Q: What does ML-HSE06+D3 give for a neutral S vacancy in Dy2Ge2S5 in P-3m1 (S-rich)?
A: The defect formation energy is 2.89 eV.

Q: What does ML-r²SCAN give for a neutral Ba vacancy in Ba3Al2Ge3 in Pm-3m (Ba-rich)?
A: The defect formation energy is 2.08 eV.

Task: estimate the ML-r²SCAN+rVV10 result for a neutral missing P atom in MgIn3SiAs4P in C222, #21 (P-rich).
Answer: defect formation energy 3.00 eV

Task: estimate the ML-r²SCAN result for a neutral missing N atom in Mn3SnN2 in P63/mmc, #194 (N-rich).
Answer: defect formation energy 1.16 eV

Q: What does ML-r²SCAN give for a neutral missing Ni atom in Ge3NiPt2 in Cmcm, #63 (Ni-rich)?
A: The defect formation energy is 1.13 eV.

Task: estimate the ML-r²SCAN+rVV10 result for a neutral Te vacancy in LiAuTe in P4/nmm (Te-rich).
Answer: defect formation energy 1.41 eV

Task: estimate the ML-r²SCAN+rVV10 result for a neutral missing Se atom in Pb3SSe2 in P3m1, #156 (Se-rich).
Answer: defect formation energy 2.48 eV

Task: estimate the ML-r²SCAN+rVV10 result for a neutral missing Se atom in BaCa3MgTe4Se in P212121, #19 (Se-rich).
Answer: defect formation energy 4.87 eV

Q: What does ML-r²SCAN give for a neutral missing O atom in Rb2SnMoO6 in I4/m, #87 (O-rich)?
A: The defect formation energy is 3.88 eV.

Task: estimate the ML-r²SCAN result for a neutral missing P atom in tribasic sodium phosphate in P-421c, #114 (P-rich).
Answer: defect formation energy 12.83 eV

Q: What does ML-r²SCAN give for a neutral missing O atom in ZrTi3O8 in P-1, #2 (O-rich)?
A: The defect formation energy is 5.06 eV.

Q: What does ML-r²SCAN give for a neutral missing N atom in Mg3NF3 in Pm-3m, #221 (N-rich)?
A: The defect formation energy is 5.67 eV.

Q: What does ML-r²SCAN+rVV10 give for a neutral missing Pt atom in PtGeSe in P213, #198 (Pt-rich)?
A: The defect formation energy is 4.01 eV.

Task: estimate the ML-r²SCAN+rVV10 result for a neutral Cl vacancy in La2Br5Cl in Pm (Cl-rich).
Answer: defect formation energy 4.59 eV

Task: estimate the ML-r²SCAN result for a neutral missing Ru atom in Ru3Zn4Ga4 in Immm, #71 (Ru-rich).
Answer: defect formation energy 0.84 eV

Task: estimate the ML-r²SCAN result for a neutral missing O atom in Zn3MoO3 in R-3, #148 (O-rich).
Answer: defect formation energy 4.13 eV

Task: estimate the ML-r²SCAN result for a neutral O vacancy in Mn2ZrO6 in P42/mnm (O-rich).
Answer: defect formation energy 2.72 eV

Task: estimate the ML-r²SCAN result for a neutral missing Mg atom in Mg10Be5Te3S12 in P-1, #2 (Mg-rich).
Answer: defect formation energy 3.57 eV

Q: What does ML-r²SCAN give for a neutral missing P atom in KAlP2S7 in I-4m2, #119 (P-rich)?
A: The defect formation energy is 2.60 eV.

Q: What does ML-r²SCAN give for a neutral missing La atom in LaCo2SbN in P2/m, #10 (La-rich)?
A: The defect formation energy is 4.36 eV.

Q: What does ML-r²SCAN give for a neutral missing Pt atom in ErPtGa in Pnma, #62 (Pt-rich)?
A: The defect formation energy is 3.06 eV.

Q: What does ML-r²SCAN+U give for a neutral O vacancy in CuMo2O7 in P2/c (O-rich)?
A: The defect formation energy is 2.43 eV.

Q: What does ML-r²SCAN give for a neutral N vacancy in ScInN2 in Fd-3m (N-rich)?
A: The defect formation energy is 2.44 eV.

Q: What does ML-r²SCAN+rVV10 give for a neutral missing Li atom in LiTaS3 in Cmcm, #63 (Li-rich)?
A: The defect formation energy is 2.86 eV.

Q: What does ML-r²SCAN give for a neutral O vacancy in Mn6Tl2Ru2O15 in P-42m (O-rich)?
A: The defect formation energy is 2.22 eV.

Q: What does ML-r²SCAN give for a neutral missing S atom in Ag2InGaS4 in C2/m, #12 (S-rich)?
A: The defect formation energy is 1.81 eV.

Q: What does ML-r²SCAN give for a neutral missing N atom in Zr6IrN4 in Cmcm, #63 (N-rich)?
A: The defect formation energy is 3.65 eV.

Task: estimate the ML-r²SCAN result for a neutral lattice vacancy in calcium in Fm-3m, #225 (Ca-rich).
Answer: defect formation energy 1.17 eV

Q: What does ML-r²SCAN give for a neutral N vacancy in Be2N in P-3m1 (N-rich)?
A: The defect formation energy is 4.09 eV.

Task: estimate the ML-r²SCAN+U result for a neutral missing O atom in olivine magnesium manganese silicate (O-rich).
Answer: defect formation energy 6.16 eV

Q: What does ML-r²SCAN give for a neutral missing O atom in Ca3HfZr2O9 in Cmcm, #63 (O-rich)?
A: The defect formation energy is 6.90 eV.

Task: estimate the ML-r²SCAN result for a neutral missing Si atom in MnIn2SiC2N2 in I4mm, #107 (Si-rich).
Answer: defect formation energy 3.01 eV